Estimates, from a fitted model

For each compound: ML-estimated Vickers hardness [GPa]; ML-estimated rigidity [GPa]
Ba₃Se₄ | 1.7 17.5
cubic HfRh₃B₀.₃₉C₀.₆₁ (Pm3̄m) | 7.2 102
CuRh₃ | 1.6 106
Li₃AgIn₄Te₈ | 1.4 12.7
Ca2SrZnGe3Cu2 | 4.2 38.8
Zn3PN (C2/m) | 5.8 59
Hf₀.₇Nb₀.₃B₂ | 21 246
La0.2Ho2.8NbO7 (C2221) | 9 77
MgIr3 (I4/mmm) | 4.1 119
SrDy₂ZnO₅ | 8 71
Ag₀.₀₅P₁.₁₅As₀.₇₅O₂.₉ | 4.2 16.1
Cu₁.₁Pt₀.₂₄₉Ir₀.₅₈₁Pd₀.₁₄Bi₀.₉₇S₂.₉₆ | 1.6 25.2
NbIr₂ | 9 163
CeCd₆Ge₃P₉ | 5.0 31.6
In₁.₉Sc₀.₁FeS₄ | 3.2 23.6
Ce₃P₅ | 6.0 45.3